Calculated results with some random noise added

According to approximate HSE06, Al at a Si site next to Y on the Zr site in ZrSiO4 (I41/amd) has a complex binding energy with E_F at the host's own trapped electron's level of -0.25 eV.